{"formula": "Ta2CuZn2O8", "sg": "C2/c", "case": "Zn diffusion via vacancies, ion charge: 2, path: the easiest", "xc": "ML-HSE06 on a learned potential's paths", "E_m [eV]": 0.73}
{"formula": "Sn2S3", "sg": "Pnma", "case": "Sn diffusion via vacancies, ion charge: 2, path: the easiest", "xc": "ML-r2SCAN+rVV10 on a learned potential's paths", "E_m [eV]": 0.95}